Surrogate-model predictions

Formula  Space group  System  Functional  Remark  Result
wurtzite GaN  -  O at a site normally held by N and interstitial Ga on neighbouring sites  estimated HSE06  shallow levels aren't counted  E(+1/0) − E_VBM 2.78 eV
4H-SiC  P63mc  complex of the Sb_Si substitutional defect and an extra N atom between lattice sites at nearest-neighbour separation  ML-estimated HSE06  shallow levels aren't counted  transition level above valence band (+2/+1) 0.47 eV
θ-Al2O3  C2/m  first-neighbour pair formed by Zr at a site normally held by Al and the Sc-on-Al substitution  surrogate HSE06  shallow levels aren't counted  location of ε(0/-1) above the valence band edge 5.62 eV
low quartz (SiO2)  -  As replacing a Si atom next to a Li_i interstitial  ML-predicted HSE06  shallow levels aren't counted  ε(0/-2) referenced to the valence band edge 7.29 eV
wurtzite AlN  -  Te_N substitutional defect immediately neighbouring Mg substituting for Al  ML-predicted HSE06  shallow levels aren't counted  thermodynamic charge transition level (+2/+1) from the valence band 0.97 eV
cubic Sc2O3  -  complex of magnesium replacing a scandium atom and tungsten replacing a scandium atom  ML-estimated HSE06  shallow levels aren't counted  transition level above valence band (0/-1) 4.94 eV
bixbyite In2O3  Ia-3  Si occupying one O site immediately neighbouring the O monovacancy  estimated HSE06  shallow levels aren't counted  thermodynamic charge transition level (+8/+6) from the valence band 0.78 eV
wurtzite ZnO  -  one Fe atom in place of a host Zn atom immediately neighbouring Zn occupying one O site  ML-estimated HSE06  shallow levels aren't counted  +4/+2 level, VBM-referenced 0.82 eV